ML estimates for known or invented materials:

- a-Se₆₇Sb₂₃Sr₁₀: ML-r2SCAN+rVV10 (remark: a learned potential made the glass) E-modulus 20.9 GPa
- a-Se₇₉In₂₁: ML-r2SCAN+rVV10 (remark: a learned potential made the glass) E-modulus 21.4 GPa
- amorphous Al₂O₃/TiO₂-doped HfO₂ (14.9 mol% Al₂O₃ and 6.9 mol% TiO₂): ML-r2SCAN+rVV10 (remark: a learned potential made the glass) E-modulus 151 GPa
- amorphous Sb13In48Se28S11: ML-r2SCAN+rVV10 (remark: a learned potential made the glass) E-modulus 38.1 GPa
- amorphous Zr73Ir22Fe5: ML-r²SCAN (remark: a learned potential made the glass; the modulus is about 15% above a fully relaxed glass's) E-modulus 79 GPa
- Cr₉₂P₈ metallic glass: ML-r²SCAN (remark: a learned potential made the glass; the modulus is about 15% above a fully relaxed glass's) E-modulus 129 GPa
- amorphous In43Si31S26 oxide: ML-r2SCAN+rVV10 (remark: a learned potential made the glass) E-modulus 67 GPa
- a-ZrO₂-HfO₂-Sc₂O₃ (46.2 mol% HfO₂ and 7.5 mol% Sc₂O₃, balance ZrO₂): ML-r2SCAN+rVV10 (remark: a learned potential made the glass) E-modulus 143 GPa